A fitted model's guesses for real and hypothetical materials

With ML-r2SCAN with spin–orbit coupling, we obtain for CeMnN2Cl6 (Pm) a valence-band spin splitting of 0.72 meV. With ML-r2SCAN with spin–orbit coupling, we obtain for HgTcO4Br (C2/m) a valence-band spin splitting of 0.00 meV. Calculations on Na2RaZnP2 (Ibam) with ML-r2SCAN with spin–orbit coupling yield a valence-band spin splitting of 0.00 meV. With ML-r2SCAN with spin–orbit coupling, we obtain for Rb2KGaAs2 (Ibam) a valence-band spin splitting of 0.00 meV. With ML-r2SCAN with spin–orbit coupling, we obtain for Fr2TlAgP2F12 (P-1) a valence-band spin splitting of 0.00 meV. With ML-r2SCAN with spin–orbit coupling, we obtain for K3RbLa4Se4S4 (C2/c) a valence-band spin splitting of 0.00 meV. With ML-r2SCAN with spin–orbit coupling, we obtain for Fr2Rb3KF6 (C2/m) a valence-band spin splitting of 0.00 meV. Calculations on Tl24Br5Cl15F4 (Pca2_1) with ML-r2SCAN with spin–orbit coupling yield a valence-band spin splitting of 0.45 meV.